Values estimated by a neural network for known or invented materials (not first-principles results):

compound, symmetry, functional, bulk modulus B [GPa]
FeTiCr4O12, C2, ML-r2SCAN+U, 64
Fe21C2As6, Fm-3m, ML-r2SCAN meta-GGA, 151
CuMgF4, P2_1/c, ML-r2SCAN meta-GGA, 95
SbPdAu12, I4/mmm, ML-r2SCAN meta-GGA, 141
Sr9Co2Zn4O14, Pm, ML-r2SCAN meta-GGA, 95
CeV15B2Ir5Au12, R3m, ML-r2SCAN meta-GGA, 163
LaNi2SnP, P4/nmm, ML-r2SCAN meta-GGA, 120
Sr6La2YMg3, P4_2nm, ML-r2SCAN meta-GGA, 19
ZrCoIn2, Cmcm, ML-r2SCAN meta-GGA, 111
Ca2NiSi2, C2/m, ML-r2SCAN meta-GGA, 62
LaTiSSe2, C2/m, ML-r2SCAN meta-GGA, 76
LaAl3B, Pm-3m, ML-r2SCAN meta-GGA, 87
Ca2Au2BiMn, I-4, ML-r2SCAN meta-GGA, 56
CuVO(AsO4), P-1, ML-r2SCAN meta-GGA, 99
BaSrMoSeO8, Cmce, ML-r2SCAN meta-GGA, 61
Au3TeSn, Pmmn, ML-r2SCAN meta-GGA, 63
lithium aluminum tetrafluoride, Cmcm, ML-r2SCAN meta-GGA, 78
Mg3PbSi, Pm-3m, ML-r2SCAN meta-GGA, 52
Ti3Ge3Se2S6, P-31m, ML-r2SCAN+rVV10, 26
K4Fe2S5, P-1, ML-r2SCAN+rVV10, 23
Mg3Se2S, Cc, ML-r2SCAN meta-GGA, 53
Hf2In2Sn, Cmmm, ML-r2SCAN meta-GGA, 95
Zn2Cr3Ga6Co16Ni7, P1, ML-r2SCAN meta-GGA, 181
BaSrAu2P2, P-3m1, ML-r2SCAN meta-GGA, 66